Estimated by a model fitted to DFT

Crystal & Theory & Work of interfacial separation [J/m2] \\
\hline
Fm-3m HfN(100) on I4/mcm Mo5Si3(100) & estimated r²SCAN+rVV10 & 3.19 \\
Ti₃AlC(110)/titanium nitride (100) interface & estimated r²SCAN+rVV10 & 3.59 \\